Compound, Symmetry, Case, Theory, Remark, Result
trigonal ZrPd3In2(10-12) slab, "P-3m1, trigonal", -, ML-r2SCAN, -, surface energy per unit area 1.2 J/m²
orthorhombic MnU2O6, "Immm, orthorhombic", -, ML-HSE06, -, estimated E_gap 2.2 eV
CaHf2SnS6, C2/c, "neutral S vacancy, S-rich", ML-r²SCAN+rVV10, -, formation enthalpy 3.7 eV
tetragonal SrMoO4, "P42/mnm, tetragonal", -, ML-r2SCAN, -, conduction-band effective mass 2.1 m₀
ZnSiAsP, I212121, "Li on Zn's site, in the growth that favours it most", ML-r²SCAN with HSE06 band edges, further charges may be stable, midgap formation energy 0.3 eV
ZrN(100)/TiS3 monolayer, -, -, ML-r²SCAN+rVV10, -, work of separation without relaxation 2.8 J/m²
monoclinic C7H7BrN2O, "P21, monoclinic", Br-on-N antisite (Br_N), ML-r²SCAN with HSE06 band edges, further charges may be stable, transition level ε(0/1+) measured from the VBM 1.2 eV
tetragonal Sr9Ca3W8O36, "I41/amd, tetragonal", -, ML-r2SCAN, without LO-TO splitting, highest-frequency Γ mode without LO–TO splitting 927 cm-1
amorphous Ge62Sb12Se19Te7, -, -, ML-r²SCAN+rVV10, a learned potential made the glass, volumetric mass density 5.3 g/cm³
rhombohedral LaNdGeS, "R-3m, rhombohedral", "neutral Ge vacancy (V_Ge), in the germanium-rich limit", ML-r2SCAN, -, formation enthalpy 1.8 eV
triclinic C15H11NOS2(1-10) slab, "P-1, triclinic", -, ML-r²SCAN+rVV10, -, ionization energy 5.1 eV
orthorhombic Ni(BF4)F, "Pnma, orthorhombic", -, ML-r²SCAN+U and HSE06, -, optical dielectric constant 2.0
monolayer PbI2 on Pt(110), -, -, ML-r²SCAN+rVV10, -, work of separation without relaxation 1.4 J/m²
monoclinic RbIn3Te2S4, "C2/c, monoclinic", -, ML-r²SCAN+rVV10, -, conduction-band effective mass 0.4 m₀
BaSb2O4, Pnma, -, ML-r²SCAN+U, without LO-TO splitting, highest-frequency Γ mode without LO–TO splitting 732 cm-1
trigonal Zr4NbMo12SbO48, "P31m, trigonal", -, ML-r²SCAN+rVV10, -, conduction-band effective mass 2.1 m₀